A fitted model's guesses for possibly hypothetical materials (not first-principles results):

compound & method & interface energy [J/m²] \\
\hline
VPt$_2$/c-BN (110) interface & ML-r²SCAN & 3.77 \\
YPt$_3$/diamond (110) interface & ML-r²SCAN & 4.38 \\
trinickel silicide/cadmium telluride (110) interface & ML-r²SCAN & 1.39 \\
ZrPd3 on InGaAs2(001) & ML-r²SCAN & 1.00 \\
CrP2 on InAlP2(110) & ML-r²SCAN & 1.37 \\
V3Sb on CdZnTe2(001) & ML-r²SCAN & 1.09 \\
YNi$_3$/β-Ga$_2$O$_3$ (100) interface & ML-r²SCAN & -2.63 \\
titanium diboride/Ga$_2$AsSb (110) interface & ML-r²SCAN & 2.13 \\